ML-r2SCAN meta-GGA gives largely disordered Zr3Ca on amorphous HfO2, interfacial oxygen 7 nm⁻² (remark: a learned potential made the glass) an unrelaxed work of adhesion of 3.31 J/m^2. ML-r2SCAN meta-GGA gives crystalline Hf3NbN4 on amorphous HfO2 with 4.5 O/nm² between them (remark: a learned potential made the glass) an unrelaxed work of adhesion of 5.35 J/m^2. ML-r2SCAN meta-GGA gives crystalline MoAlN2 on amorphous ZrO2 (remark: a learned potential made the glass) an unrelaxed work of adhesion of 2.81 J/m^2. ML-r2SCAN meta-GGA predicts that GaMn on amorphous HfO2, interfacial oxygen 7 nm⁻² (remark: a learned potential made the glass) has an unrelaxed work of adhesion of 2.68 J/m^2. ML-r2SCAN meta-GGA predicts that crystalline W3Hf on amorphous Al2O3 (remark: a learned potential made the glass) has an unrelaxed work of adhesion of 3.35 J/m^2. ML-r2SCAN meta-GGA gives largely disordered CaMo on amorphous HfO2 (remark: a learned potential made the glass) an unrelaxed work of adhesion of 3.37 J/m^2. ML-r2SCAN meta-GGA gives CdRu on amorphous HfSiO4 (remark: a learned potential made the glass) an unrelaxed work of adhesion of 0.39 J/m^2. ML-r2SCAN meta-GGA gives SrBa on amorphous HfO2 (remark: a learned potential made the glass) an unrelaxed work of adhesion of 2.42 J/m^2. ML-r2SCAN meta-GGA gives crystalline Zr3TiN4 on amorphous HfO2 (remark: a learned potential made the glass) an unrelaxed work of adhesion of 2.15 J/m^2. ML-r2SCAN meta-GGA predicts that YZr on amorphous ZrO2, interfacial oxygen 4.5 nm⁻² (remark: a learned potential made the glass) has an unrelaxed work of adhesion of 4.28 J/m^2. ML-r2SCAN meta-GGA gives Mn3Lu on amorphous Al2O3 (remark: a learned potential made the glass) an unrelaxed work of adhesion of 3.03 J/m^2. ML-r2SCAN meta-GGA predicts that crystalline Ir3Ru on amorphous HfSiO4, interfacial oxygen 4.5 nm⁻² (remark: a learned potential made the glass) has an unrelaxed work of adhesion of 0.91 J/m^2.